Mn3F8 [P21/c, #14]; ML-r²SCAN+U; hole effective mass mp* 6 m0
Al11SbP8N2 [P21, #4]; ML-r²SCAN+rVV10; average linear thermal expansion coefficient at 300 K 4 10⁻⁶/K
Ra2UZrO6 [Fm-3m, #225], temp. 300 K; ML-r²SCAN+U; kL (no isotope scattering) 5 W/m·K
Sc3FeC4/aluminum antimonide (001) interface; ML-r²SCAN with HSE06 band edges (remark: this method failed a lab check); n-type Schottky barrier 0.8 eV